These notes report only estimates from a machine-learned model of what the named methods would give, not calculations or measurements. Some random noise has been added.

The solute segregation energy (energy with the dopant at its preferred interface site less that with it in the semiconductor) for substitutional Be on the Si site at an interface site in the YGa6/Si(001) stack (remark: an idealized interface), according to ML-estimated r2SCAN, is -1.7 eV.
For an interface between RhSn2 and Si(001) containing a single B atom replacing Si (remark: an idealized interface), the bulk-to-interface transfer energy (dopant energy at the best interface site minus that in the semiconductor) expected from ML-estimated r2SCAN is -0.8 eV.
The table lists the ML-estimated r2SCAN segregation energy (negative when the best interface site is more stable than a site inside the semiconductor) for substitutional As at the interface between amorphous Sc0.9Al0.1O1.5 and Si(001) (remark: an idealized interface; a learned potential made the glass) as -0.4 eV.
For the best-site segregation energy (interface minus semiconductor interior) of the ZrAg/Si(001) interface with Bi on the Si sublattice (remark: an idealized interface), ML-estimated r2SCAN yields -1.3 eV.
Estimated interface segregation energy (referenced to the dopant inside the semiconductor, negative if the best interface site attracts it) for a single Sn atom replacing Si at an interface site in the HfSi/SiGe(001) stack (remark: an idealized interface) (ML-estimated r2SCAN): -0.18 eV.
Checked the ML-estimated r2SCAN dopant segregation energy (best interface site relative to the semiconductor interior, negative if the interface is preferred) for a single Be atom replacing Si at the amorphous HfO2/Si3Ge(001) interface (remark: an idealized interface; a learned potential made the glass) and got -0.93 eV.
The entry for C at an interstitial site at the interface of Si(001) with an overlayer of amorphous Ta0.7Ga0.3O2.2 (remark: an idealized interface; a learned potential made the glass) records the ML-estimated r2SCAN dopant segregation energy (positive if the dopant prefers the semiconductor interior to every interface site) as about -3.0 eV.
